Rough figures, taken from calculations and perturbed at random.

Note that the approximate HSE06+SOC conduction-band offset (Zn0.5625Cd0.4375S minus Zn0.9375Cd0.0625S0.5625Te0.4375) for Zn0.9375Cd0.0625S0.5625Te0.4375/Zn0.5625Cd0.4375S on GaAs(001) is -0.62 eV.
Checked the approximate r²SCAN+rVV10 with HSE06 band edges valence-band offset (IrAs3 minus TiPtGe) for the iridium triarsenide (110)/TiPtGe(110) heterojunction and got 0.58 eV.
Within the approximate r²SCAN approximation, the energy to transfer the dopant from the GaN interior to the interface for In0.25Ga0.75N on (0001) GaN with P substitution for N at the interface (impurity sheet density 2.85×10¹⁴ cm⁻²) takes the value about -0.47 eV.
For ErGa3 on c-BN(001) (remark: this method failed its lab check; 4f levels left out), the approximate r²SCAN with HSE06 band edges φBp is about 2.3 eV.
Approximate r²SCAN puts the E_mig for 3D diffusion for migration of the gallium interstitial in zinc-blende boron nitride (F-43m, cubic, +1 charge state) at 5.5 eV.
Our approximate HSE06 estimate of the (0/2−) charge transition level below the CBM for the Si(Sc)-Si(Sc) complex in bixbyite scandium oxide is about 0.72 eV.
Within the approximate r²SCAN+rVV10 approximation, the work of separation for Ba2ZrO4(001) covered by TaRu(101) (remark: this method failed a lab check: work of separation) takes the value about 1.90 J/m^2.
For Sr on Hf's site next to Y on Hf's site in monoclinic HfO2 (P21/c) (remark: the host may rearrange around Sr_Hf–Y_Hf(0); the host may rearrange around Sr_Hf(0)), the pairing energy for neutral defects (isolated defects minus complex) at the approximate HSE06 level of theory is about 0.81 eV.
Approximate r²SCAN | crystalline MoNb on an alumina substrate, with 2 interfacial O atoms per nm² (remark: a learned potential made the glass) | unrelaxed Wad | about 2.59 J/m^2
The approximate r²SCAN segregation energy at the most favorable site for nickel in tantalum at 700 K is -1.39 eV.
Evaluating the segregation energy at the most favorable site for hafnium in silver at 800 K with approximate r²SCAN gives -0.3 eV.
We consider the AlGaAs (56.25% Al)/Al0.9375Ga0.0625As0.6875P0.3125 heterojunction (substrate: Al0.75Ga0.25As(001)), for which the approximate HSE06+SOC conduction-band offset (Al0.9375Ga0.0625As0.6875P0.3125 minus Al0.5625Ga0.4375As) is about -0.4 eV.
